Surrogate-model predictions

Formula	Space group	System	Functional	Remark	Result
HfO2	Pca21	Si on the Hf site next to interstitial Co	ML-HSE06	shallow levels aren't counted	+1/0 thermodynamic level (from VBM) 4.24 eV
corundum (Al2O3)	-	Al monovacancy adjacent to substitutional Nb on the Al site	ML-estimated HSE06	shallow levels aren't counted	position of the +1/0 level above the VBM 1.06 eV
α-quartz SiO2	P3221	Lu on Si's site next to interstitial vanadium (V, which isn't a vacancy)	ML-HSE	shallow levels aren't counted	trap level Et − Ev (-/2-) 7.58 eV
3C-SiC	-	Bi_C-In_Si pair	estimated HSE06	shallow levels aren't counted	position of the +2/+1 level above the VBM 0.15 eV
monoclinic Ga2O3	-	Sn on the Ga sublattice as a nearest neighbour of substitutional Ta on the Ga site	ML-HSE06	shallow levels aren't counted	+3/+2 level relative to the VBM 2.99 eV
bulk 2H-MoS2	-	nearest-neighbor pair of a manganese interstitial and nitrogen at a sulfur site	surrogate HSE06	shallow levels aren't counted	+1/0 level, VBM-referenced 1.26 eV
CuAu-type InGaAs2	-	nearest-neighbour pair of the La_In substitutional defect and the Cu-on-In substitution, an ordered alloy	surrogate HSE06	shallow levels aren't counted	ε(-1/-2) − E_V 0.35 eV
fluorite CaF2	-	V_Ca defect paired with substitutional Ta on the Ca site at nearest-neighbour distance	ML-predicted HSE06	shallow levels aren't counted	transition level above valence band (+3/+2) 0.58 eV